Machine-learning estimates, not calculations

We ran surrogate HSE06 on the Nb_Al–Hᵢ pair in alpha-Al₂O₃ (remark: shallow levels aren't counted) and found that its transition level above valence band (+3/+2) is 3.37 eV.